Estimated by a model fitted to DFT

At the surrogate r²SCAN+rVV10 level, P4/nmm ThOS(001) on I41/a SrMoO4(001) shows a work per unit area to separate the interface into two free surfaces of 1 J m-2.
At the surrogate r²SCAN+rVV10 level, the tetragonal ZrH₂(112)/tetragonal TaRu(101) interface shows a work per unit area to separate the interface into two free surfaces of 2.8 J m-2.
At the surrogate r²SCAN+rVV10 level, the hexagonal TaGe₂(0001)/cubic Pd(111) interface shows a work per unit area to separate the interface into two free surfaces of 4.1 J m-2.
At the surrogate r²SCAN+rVV10 level, Pm-3m NbRh3(100) on Cmcm ZrGe2(021) shows a work per unit area to separate the interface into two free surfaces of 3.8 J m-2.
According to surrogate r²SCAN+rVV10, Imm2 Cu2GeTe3(121) on C2/c CaGa4O7(100) (remark: this method failed a lab check: work of separation) has a work per unit area to separate the interface into two free surfaces of 1 J m-2.
At the surrogate r²SCAN+rVV10 level, the orthorhombic MoGe₂(001)/cubic CoSi(111) interface shows a work per unit area to separate the interface into two free surfaces of 4 J m-2.
At the surrogate r²SCAN+rVV10 level, the hexagonal Y₅Ge₃(101̄0)/rhombohedral Ni₃Se₂(101̄1) interface shows a work per unit area to separate the interface into two free surfaces of 2.4 J m-2.
At the surrogate r²SCAN+rVV10 level, the tetragonal RuO₂(100)/cubic PbS(100) interface (remark: this method failed a lab check: work of separation) shows a work per unit area to separate the interface into two free surfaces of 0.6 J m-2.
According to surrogate r²SCAN+rVV10, F-43m CdTe(110) on F-43m YNiSb(110) has a work per unit area to separate the interface into two free surfaces of 1.6 J m-2.
At the surrogate r²SCAN+rVV10 level, the tetragonal ZnF₂(100)/tetragonal InPS₄(100) interface shows a work per unit area to separate the interface into two free surfaces of 0.5 J m-2.
According to surrogate r²SCAN+rVV10, P4/mmm MnPd(110) on Ibam Ti6Ge5(011) has a work per unit area to separate the interface into two free surfaces of 3 J m-2.
According to surrogate r²SCAN+rVV10, the Cd(0001)/rock salt-type MgO(001) interface (remark: this method failed a lab check: a work of adhesion's change between two substrates) has a reversible work per unit area to separate the interface into two free surfaces of 0.4 J m-2.